Surrogate-model predictions for materials that may not exist (not simulated directly)

When amorphous C59Zr24La17 oxide is calculated with ML-r2SCAN+rVV10 (remark: a learned potential made the glass), the Young's modulus of elasticity is 66 GPa.

We ran ML-r²SCAN on the D03 Fe3Al (110) surface and found that its r²SCAN ΔE_ads(F) is -1.22 eV.

We ran an ML model of a dielectric-dependent hybrid + spin-orbit coupling on SrZr0.75Sn0.25O3/LaScO3 on GdScO3(001) (remark: this method failed a lab check) and found that its ΔE_v (SrZr0.75Sn0.25O3 relative to LaScO3) is -0.64 eV.

When the Sn–Rh antisite pair in Nd1 Rh1 Sn4 in Cmcm (charge: 0) is calculated with ML-r²SCAN, the antisite pair formation energy (nearby sites) is 1.74 eV.

When tetragonal Sr4P2O(001)/orthorhombic Zn2PN3(100) is calculated with ML-r2SCAN+rVV10 with HSE06 band edges, the ΔE_v (Sr4P2O relative to Zn2PN3) is 1.27 eV.

When Ge4H7N5O in P-1 is calculated with ML-r2SCAN+rVV10, the bulk modulus K is 26.3 GPa.

We ran ML-r2SCAN+rVV10 on the monolayer phosphorene/cobalt(0001) interface and found that its ideal work of separation (unrelaxed) is 3.27 J m-2.

When the β-Al0.25In0.25Ga1.5O3/β-(AlxGa1−x)2O3 (x = 0.625) interface on a (010) β-Ga2O3 substrate is calculated with an ML model of a dielectric-dependent hybrid + spin-orbit coupling (remark: this method failed a lab check), the ΔE_c (β-Al1.25Ga0.75O3 relative to β-Al0.25In0.25Ga1.5O3) is 1.29 eV.

We ran ML-r²SCAN on amorphous Si77P18Fe5 oxide (remark: a learned potential made the glass) and found that its static relative permittivity is 4.14.

When the (001) surface of Hf3VRu8 in I-4 is calculated with ML-r²SCAN, the surface formation energy is 2.63 J m-2.

When Cu1 Mg1 O8 Se2 in P21/c is calculated with ML-HSE06, the high-frequency dielectric constant is 3.00.

We ran ML-r2SCAN+rVV10 on Ir(111) on Mo-ended MoC(0001) (tungsten carbide structure) (remark: this method failed a lab check) and found that its work of separation is 5.89 J m-2.

When nitrogen on the oxygen site (N_O) in Cu1 Nb1 O3 in C2/m is calculated with ML-r2SCAN with HSE06 band edges (remark: further charges may be stable), the (0/−) CTL above the VBM is 0.58 eV.

When F3 K1 Sn1 in Pnma is calculated with ML-r2SCAN+rVV10, the predicted band gap E_g is 3.93 eV.

When rhodium(001) bonded to lanthanum scandate (001) is calculated with ML-r2SCAN+rVV10 with HSE06 band edges, the φ_Bn is 2.72 eV.

We ran ML-r²SCAN on In1 Nd1 O3 in R3c and found that its bulk modulus K is 147 GPa.